RbSrGa2Au6 (space group P1); ML-r²SCAN; ρ(300 K) 47 μΩ-cm